Every entry in this file is a machine-learned estimate of what the listed functional would return, not a calculated or measured result. Some random noise has been added.

For As substituting for Si at an interface site in the cadmium (hcp)/silicon(111) stack (remark: an idealized interface), surrogate r2SCAN meta-GGA gives the minimum segregation energy (interface minus semiconductor interior, at the most favourable site) as -1.25 eV.
Q: What is the surrogate r2SCAN meta-GGA interfacial segregation energy (energy at the preferred interface site, taking the semiconductor interior as zero) for substitutional Mg on the Ge site where vanadium (bcc) meets germanium(001) (remark: an idealized interface)? A: -1.6 eV.
The surrogate r2SCAN meta-GGA value of the segregation energy per atom (most stable interface position minus a position inside the semiconductor) for N occupying one Si site at the interface of tungsten on silicon(001) (remark: an idealized interface) is -1.8 eV.
For the gadolinium/SiGe(001) heterointerface hosting substitutional Bi (remark: an idealized interface), the interface segregation energy (referenced to the dopant inside the semiconductor, negative if the best interface site attracts it) expected from surrogate r2SCAN meta-GGA is -2.6 eV.
In the case of the P_Ge substitutional defect at the hafnium oxide/germanium(001) interface (remark: an idealized interface; a learned potential made the glass), the interface segregation energy (lowest-energy interface site minus semiconductor bulk site) from surrogate r2SCAN meta-GGA is -1.59 eV.
Our surrogate r2SCAN meta-GGA estimate of the interfacial segregation energy for P on a host lattice site where CuAl meets silicon(001) (remark: an idealized interface) is about -1.0 eV.
Density functional theory with surrogate r2SCAN meta-GGA puts the interfacial segregation energy (energy at the preferred interface site, taking the semiconductor interior as zero) for the chromium/silicon(001) heterointerface hosting substitutional Be on the Si site (remark: an idealized interface) at about -2.09 eV.
If you need the segregation energy (dopant energy at the best interface site minus that inside the semiconductor) for an extra F atom between lattice sites at the buried interface of calcium (fcc)-covered silicon(110) (remark: an idealized interface), surrogate r2SCAN meta-GGA gives -4.0 eV.
Our surrogate r2SCAN meta-GGA estimate of the bulk-to-interface transfer energy (dopant energy at the best interface site minus that in the semiconductor) for CuGa2 on silicon(111) with an interstitial W atom at the interface (remark: an idealized interface) is about -1.45 eV.
The short answer is that the surrogate r2SCAN meta-GGA best-site segregation energy (interface minus semiconductor interior) for an interstitial Mn atom at the junction of Tm0.9Zn0.1O1.45 and germanium(001) (remark: an idealized interface; a learned potential made the glass) is -4.30 eV.
When substitutional In at the interface that germanium(001) forms with bismuth (remark: an idealized interface) is treated with surrogate r2SCAN meta-GGA, the bulk-to-interface transfer energy (dopant energy at the best interface site minus that in the semiconductor) is about -0.78 eV.
For substitutional N on the Si site at the interface of SiGe(001) with an overlayer of Ti0.8B0.2O1.63N0.18 (remark: an idealized interface; a learned potential made the glass), the surrogate r2SCAN meta-GGA interfacial segregation energy (energy at the preferred interface site, taking the semiconductor interior as zero) is about -1.6 eV.
The surrogate r2SCAN meta-GGA functional places the segregation energy (final minus initial energy as the dopant leaves the semiconductor interior for the best interface site) for Ga substituting for Ge at the germanium(001) face beneath a layer of Y3Si5 (AlB2 type with ordered vacancies) (remark: an idealized interface) at -0.6 eV.
Surrogate r2SCAN meta-GGA | one N atom in an interstitial position at an interface site in the titanium/SiGe(001) stack (remark: an idealized interface) | segregation energy | about -1.8 eV
In the case of Be at a site normally held by Ge at the interface of germanium(110) with an overlayer of nickel disilicide (fluorite type) (remark: an idealized interface), the dopant segregation energy (best interface site relative to the semiconductor interior, negative if the interface is preferred) from surrogate r2SCAN meta-GGA is -0.59 eV.
Within the surrogate r2SCAN meta-GGA approximation, the segregation energy for an interface between trinickel boride and silicon(110) containing a substitutional Te atom (remark: an idealized interface) takes the value -2.13 eV.
The surrogate r2SCAN meta-GGA result for the segregation energy per atom (most stable interface position minus a position inside the semiconductor) of one C atom in an interstitial position at the interface that silicon(001) forms with Ga0.7La0.3O1.5 (remark: an idealized interface; a learned potential made the glass) is -0.28 eV.
If you need the bulk-to-interface transfer energy (dopant energy at the best interface site minus that in the semiconductor) for an interstitial Hf atom sitting between the palladium film and the silicon(111) surface (remark: an idealized interface), surrogate r2SCAN meta-GGA gives -2.30 eV.
